Estimates for ideal, clean interfaces

* Al (111)/SrHfO3 (001): ML-r²SCAN+rVV10 (remark: this method failed a lab check: a work of adhesion's change between two substrates) work of separation 1.2 J/m²
* cubic Co2MnSi (111)/trigonal HfSe2 (0001) interface: ML-r²SCAN+rVV10 (remark: this method failed a lab check: work of separation) work of separation 1.56 J/m²
* monoclinic ScTaO4 (110)/orthorhombic GdGaO3 (100) interface: ML-r²SCAN+rVV10 work of separation 2.14 J/m²
* P4/nmm HfSiS(001) on P63/mmc PdTe(0001): ML-r²SCAN+rVV10 work of separation 0.96 J/m²
* rhombohedral Ba3V2O8 (01-12)/tetragonal CuInSe2 (110) interface: ML-r²SCAN+rVV10 work of separation 0.78 J/m²
* cubic SrF2 (110)/tetragonal CuAlS2 (101) interface: ML-r²SCAN+rVV10 work of separation 0.84 J/m²
* cubic TiRu (100)/tetragonal Ba3TiS5 (001) interface: ML-r²SCAN+rVV10 (remark: this method failed a lab check: work of separation) work of separation 1.37 J/m²
* Fd-3m C(100) on F-43m CdS(110): ML-r²SCAN+rVV10 work of separation 2.22 J/m²
* cubic KMgF3 (100)/orthorhombic KNbO3 (100) interface: ML-r²SCAN+rVV10 work of separation 0.84 J/m²
* hexagonal TaSi2 (10-10)/orthorhombic WP2 (010) interface: ML-r²SCAN+rVV10 work of separation 2.92 J/m²
* P63/mmc Er(10-10) on Fm-3m GdSb(100): ML-r²SCAN+rVV10 work of separation 1.97 J/m²
* Tl (0001)/ZnGa2O4 (001): ML-r²SCAN+rVV10 (remark: this method failed a lab check: a work of adhesion's change between two substrates) work of separation 0.85 J/m²
* tetragonal OsAl2 (001)/orthorhombic ZnCl2 (110) interface: ML-r²SCAN+rVV10 work of separation 0.96 J/m²
* trigonal Te (10-10)/orthorhombic Al2TiO5 (010) interface: ML-r²SCAN+rVV10 work of separation 0.31 J/m²
* tetragonal Co2B (211)/trigonal HfS2 (0001) interface: ML-r²SCAN+rVV10 (remark: this method failed a lab check: work of separation) work of separation 0.86 J/m²
* orthorhombic Nb5B6 (010)/tetragonal BaTiO3 (100) interface: ML-r²SCAN+rVV10 (remark: this method failed a lab check: work of separation) work of separation 2.98 J/m²
* rhombohedral KNO3 (11-20)/hexagonal KSnAs (10-10) interface: ML-r²SCAN+rVV10 work of separation 0.4 J/m²
* hexagonal LaSeF (10-12)/rhombohedral RbSmO2 (10-11) interface: ML-r²SCAN+rVV10 work of separation 0.9 J/m²
* Rh(111) on TiC(001) (rock salt structure): ML-r²SCAN+rVV10 (remark: this method has passed no lab check, and failed one on pairs that react) work of separation 3.63 J/m²
* tetragonal HfSiS (001)/orthorhombic Ag2BaSnS4 (001) interface: ML-r²SCAN+rVV10 (remark: this method failed a lab check: work of separation) work of separation 0.37 J/m²
* P-6m2 GaSe(0001) on Pmn21 Cu2CdGeS4(010): ML-r²SCAN+rVV10 work of separation 0.27 J/m²
* cubic Ca (100)/cubic Mo (100) interface: ML-r²SCAN+rVV10 work of separation 1.85 J/m²
* orthorhombic ZnCl2 (100)/cubic BeSe (111)A interface: ML-r²SCAN+rVV10 work of separation 1.32 J/m²
* orthorhombic BiGaO3 (001)/rhombohedral CaMgC2O6 (10-14) interface: ML-r²SCAN+rVV10 work of separation 0.64 J/m²